Machine-learning estimates, not calculations

| Crystal | Theory | Remark | Interfacial work of separation [J/m^2] |
|---|---|---|---|
| Li2S (111) covered by CuAl (001) | ML-estimated r²SCAN+rVV10 | this method failed a lab check: work of separation | 0.9 |
| trigonal La2O3 (01-11) covered by TlInSe2 (100) | ML-estimated r²SCAN+rVV10 | - | 0.4 |
| Fe (110)/SiC (10−10) (4H type) interface | ML-estimated r²SCAN+rVV10 | this method failed its lab check | 3.66 |
| MgAg (110) covered by NdGa2 (10-12) | ML-estimated r²SCAN+rVV10 | - | 1.73 |
| TaSb2 (001) covered by Ni2Ge (100) | ML-estimated r²SCAN+rVV10 | - | 3.02 |
| Ni (001)/Mo-terminated CuAl2-type Mo2B (001) interface | ML-estimated r²SCAN+rVV10 | this method has passed no lab check, and failed one on pairs that react | 4.84 |
| Sr (001)/wurtzite-type GaN (11−20) interface | ML-estimated r²SCAN+rVV10 | this method failed its lab check | 1.58 |
| AlTaO4 (001) covered by CaAgAs (10-10) | ML-estimated r²SCAN+rVV10 | - | 0.98 |
| V8N (100) covered by Cu (110) | ML-estimated r²SCAN+rVV10 | - | 4.26 |
| MgPd (100) covered by ZrN (100) | ML-estimated r²SCAN+rVV10 | - | 3.12 |
| ErMg (100) covered by BaMoO3 (100) | ML-estimated r²SCAN+rVV10 | - | 3.46 |
| AlB2-type YSi2 (11-20) covered by Ni2B (110) | ML-estimated r²SCAN+rVV10 | - | 4.18 |
| I-42d SiO2(100) on I23 Bi12GeO20(110) | ML-estimated r²SCAN+rVV10 | - | 1.7 |
| cubic GaN (110) covered by Cu2CdSnTe4 (101) | ML-estimated r²SCAN+rVV10 | - | 0.77 |
| AlP (100) covered by Ta2C (0001) | ML-estimated r²SCAN+rVV10 | this method failed a lab check: work of separation | 3.13 |
| I41/amd Mo2N(001) on I-4 Ni3P(100) | ML-estimated r²SCAN+rVV10 | - | 3.8 |